Machine-learning estimates, not calculations

Crystal	Theory	Remark	Interface separation energy [J/m^2]
Pt2Si (101) (I4/mmm)/SrCl2 (110) (Fm-3m)	ML-r2SCAN+rVV10	this method failed a lab check: work of separation	0.65
ZrGe2 (010) (Cmcm)/BaMoO4 (112) (I41/a)	ML-r2SCAN+rVV10	this method failed a lab check: work of separation	1.41